Surrogate-model predictions

- polar orthorhombic HfO2, nearest-neighbor pair of a vacancy on the O site and Re replacing a Hf atom: ML-predicted HSE06 binding energy of the neutral pair 0.91 eV
- SiC (P63mc), vanadium migration by the vacancy mechanism, 4H, on Si's site, paired with a vacancy of Si, charge 0: ML-estimated DFT-r2SCAN migration barrier 4.89 eV
- α-quartz SiO2, Y_Si-Zr_Si complex: surrogate HSE06 association energy for Y_Si(0) + Zr_Si(0) → Y_Si–Zr_Si(0) 0.42 eV
- GaAs, vacancy-mediated Ta_Ga (V_Ga partner), q = -1, zinc-blende: ML-r2SCAN migration energy 1.98 eV
- HfSiO4 (I41/amd), complex of scandium substituting for silicon and a vacant hafnium site: surrogate HSE06 fixed-charge binding energy (q = -3) 0.4 eV
- monoclinic ZrO2 (P21/c), Si on Zr's site next to interstitial Cr: estimated HSE06 association energy for Si_Zr(-1) + Cr_i(-1) → Si_Zr–Cr_i(-2) 1.31 eV
- beta-Ga2O3, F at an interstitial site with an extra K atom between lattice sites as its nearest neighbour: ML-predicted HSE06 charge-neutral pair binding energy 3.66 eV
- Cu2O, interstitial P atom [+1], cuprite: ML-estimated HSE06 kinetic barrier to long-range diffusion 0.82 eV